Machine-learning estimates for known or invented materials (not first-principles results):

Ca4Zn3In2Ge3Ir4 (R3m, #160) | ML-DFT (r2SCAN) | bulk modulus 89 GPa
Rb3Y2SbTe6 (C2/m, #12) | ML-r2SCAN+rVV10 | bulk modulus 30.7 GPa
Y3MgSn3In2 (Amm2) | ML-DFT (r2SCAN) | bulk modulus 61 GPa
Sr8Ge11 (Imm2, #44) | ML-DFT (r2SCAN) | bulk modulus 42.8 GPa